Rough figures, taken from calculations and perturbed at random.

Approximate r2SCAN migration barrier (in all three dimensions) for S migration by the interstitial mechanism in SiC (F-43m, 3C, charge +2): 2.4 eV.
We consider sodium hopping between interstitial positions in monoclinic HfZrO$_{4}$ (Pc, ordered ferroelectric, 1+ charge state), for which the approximate HSE06 migration barrier (along [1 0 0]) is about 2.30 eV.
Next is vanadium migration by the interstitial mechanism in SiC (F-43m, 3C, charge +2, unpaired electrons: 3) (remark: If the spin changes on the way, to 1 unpaired electrons, the barrier in r2SCAN could be as low as 2.49 eV; If the spin changes on the way, to 1 unpaired electrons, the barrier in HSE06 could be as low as 2.58 eV), where approximate r2SCAN puts the migration barrier (in all three dimensions) at about 3.05 eV.
The migration barrier (in all three dimensions) for helium hopping between interstitial positions in cubic BAs (F$\bar{4}$3m, zinc-blende, neutral charge state), according to approximate HSE06, is about 1.38 eV.
At the approximate HSE06 level, the migration barrier (in all three dimensions) for sulfur hopping between interstitial positions in cubic AlAs (F$\bar{4}$3m, zinc-blende, neutral charge state) is 1.03 eV.
As for molybdenum hopping between interstitial positions in tetragonal ZrSiO$_{4}$ (I4$_{1}$/amd, zircon-type, 2+ charge state, unpaired electrons: 2), the migration barrier (along [0 0 1]) with approximate r2SCAN comes out at 1.31 eV.
For the migration barrier (along [0 0 1]) of arsenic hopping between interstitial positions in tetragonal SnO$_{2}$ (P4$_{2}$/mnm, rutile, 5+ charge state), approximate HSE06 yields 0.52 eV.
We report the approximate HSE06 migration barrier (along [0 1 0]) for N migration by the vacancy mechanism in Ga2O3 (C2/m, β-phase, on O's site, paired with a vacancy of O, charge -1) as 4.1 eV.
In the case of the tin–vacancy pair moving on the boron sublattice in cubic BAs (F$\bar{4}$3m, zinc-blende, 2- charge state) (remark: The r2SCAN search in 216 sites also met a path whose top is at only about 3.6 eV), the migration barrier (in all three dimensions) from approximate r2SCAN is 3.55 eV.
With the approximate r2SCAN functional, the migration barrier (within the (0 0 1) plane) for O migration by the interstitial mechanism in SiC (P63mc, 4H, charge 0) works out to 3.44 eV.
For the migration barrier (along [0 0 1]) for the carbon–vacancy pair moving on the oxygen sublattice in trigonal SiO$_{2}$ (P3$_{2}$21, α-quartz, 2- charge state) (remark: The r2SCAN search in the smaller supercell gave a path whose top lies 0.4 eV above this path's highest saddle in that same cell; In r2SCAN a form with the empty site further from the guest, or the host further rearranged, lies up to 0.8 eV below the lowest compact form; The r2SCAN search in 72 sites also met a path whose top is at only about 4.2 eV; The lowest form's or the saddle's largest moves, in the smaller cell and then in HSE06, add up to over 0.8 Å, so HSE06's value is less sure), the approximate HSE06 value is about 4.2 eV.
Applied to nickel hopping between interstitial positions in rhombohedral LiTaO$_{3}$ (R3c, rhombohedral, neutral charge state), approximate r2SCAN gives the migration barrier (within the (0 0 1) plane) as 0.88 eV.
Approximate HSE06 predicts the migration barrier (in all three dimensions) for tin hopping between interstitial positions in cubic In$_{2}$O$_{3}$ (Ia$\bar{3}$, bixbyite, 4+ charge state) (remark: In r2SCAN a form with the displaced host atom further from the guest, or the host further rearranged, lies up to 0.9 eV below the lowest compact form; The r2SCAN search in 320 sites also met a path whose top is at only about 1.4 eV; The lowest form's or the saddle's largest moves, in the smaller cell and then in HSE06, add up to over 0.8 Å, so HSE06's value is less sure) to be about 1.6 eV.
Here the migration barrier (along [1 0 0]) for arsenic hopping between interstitial positions in orthorhombic HfO$_{2}$ (Pca2$_{1}$, polar orthorhombic, 1- charge state) is given by approximate HSE06 as 0.6 eV.
